Estimates for ideal, clean interfaces

| compound | theory | ideal work of separation (W_sep) [J/m^2] |
|---|---|---|
| monoclinic YTaO4 (010) on top of rhombohedral Sr2NI (0001) | surrogate r2SCAN+rVV10 | 0.25 |